| compound | symmetry | method | direct-transition absorption onset at α = 1 × 10⁴ cm⁻¹ [eV] |
|---|---|---|---|
| Cl5 Na1 Rb1 Y1 | C2/c, no. 15 | ML-r²SCAN+rVV10 shifted to the HSE06 gap | 6.44 |
| KNa3(GeO3)2 | P-3 | ML-r²SCAN shifted to the HSE06 gap | 5.21 |
| Ag4 Au1 F20 Li7 | Immm, no. 71 | ML-r²SCAN shifted to the HSE06 gap | 1.81 |
| Cu1 H6 N8 O4 Si6 | P2/c, no. 13 | ML-r²SCAN+rVV10 shifted to the HSE06 gap | 4.55 |
| FrCaAuSb | Amm2 | ML-r²SCAN+rVV10 shifted to the HSE06 gap | 1.00 |
| Ag3 Cu3 Ge2 Li6 S6 Te3 | P-1, no. 2 | ML-r²SCAN shifted to the HSE06 gap | 1.81 |
| Be4 F24 Lu4 Na1 Tl3 | P21/c, no. 14 | ML-r²SCAN shifted to the HSE06 gap | 6.83 |
| Br4 I2 K2 Nb1 | I4/mmm, no. 139 | ML-r²SCAN+rVV10 shifted to the HSE06 gap | 1.57 |
| Ag2 Ba1 O4 Ti1 | I-42m, no. 121 | ML-r²SCAN shifted to the HSE06 gap | 3.55 |
| C5H10N3O4Se | P-1 | ML-r²SCAN+rVV10 shifted to the HSE06 gap | 4.33 |
| Na2GaCrO4 | P2 | ML-r²SCAN+U shifted to the HSE06 gap | 5.01 |
| K2CsVAu6 | P-1 | ML-r²SCAN+U+rVV10 shifted to the HSE06 gap | 0.94 |